Estimates, from a fitted model

# ML-estimated bandgap [eV]; ML-estimated hardness [gigapascals]; ML-estimated electronic dielectric constant
SrZn3S4 | 3.33 2.64 5.1
Ba3Na3Be6As7 | 1.24 4.42 8
Ca3Te2Se | 3.62 1.88 5.6
SrCoO2 | 2.09 5.7 4.0
Ag3HSe4 | 1.35 0.92 9
Ag3AuWO5 | 2.11 2.76 5.8
Cs6LiZnSb2As | 0.98 1.11 6.2
Na2TiBr2(SO3)2 | 2.64 1.93 3.1
Ge0.1Pb0.9O0.9S0.1 | 2.13 2.08 6.1
Ba2TaFe3O9 | 2.05 7.5 4.8
La1.18Ti3Bi2.82O12 | 3.58 5.3 6.0
SrTe0.99S0.01 | 3.65 1.21 5.3
TiAsRu2 | 0.40 8.6 20
Sb2Se2.6O0.4 | 1.13 0.99 15
K2S0.1Te0.9 | 2.03 0.359 3.3
SrB2O3F2 | 8.44 5.1 2.5
Sr0.84La0.16TiO3 | 3.30 8.9 5.3
LuBiO3 | 2.94 5.8 5.1
P0.3V1.7CoH4O8 | 2.22 3.53 3.6
InP0.9Sb0.1 (F-43m) | 1.12 4.52 10
HfS1.9Te0.1 | 1.47 2.32 7.4
VCs(IO4)2 | 2.53 2.51 3.9
Tb0.9Er0.1Cu3Te3 | 0.38 2.09 12
LiScTe2 | 1.16 1.70 9
CdIn4As4Se | 0.50 2.89 11
magnesium indium telluride (MgIn2Te4) | 1.56 1.56 7.6
Ga2Te2.2Se0.8 | 1.25 2.64 8
Cr0.96Al0.04Si2 | 0.45 11.3 28
MnNb2FeO6 | 1.42 7.2 5.5
Br4I2Rb2Te | 1.67 0.73 5.0
K2.9Rb0.1Sb2I9 | 1.99 0.459 5.5
ZnFeSO | 1.98 3.25 5.3